ML-r²SCAN gives LaH2 on top of CdSe(0001) an interface energy of -1.86 J/m².
ML-r²SCAN predicts that a TiMgO3(111) slab (space group Cmcm) (from the bulk band edges) has an ionization energy of 6.86 eV.